Learned estimates of DFT results

ML-DFT (r2SCAN) run on Ca6C5 in C2/m finished: imaginary part of the dielectric constant due to interband transitions at 2 eV = 4.04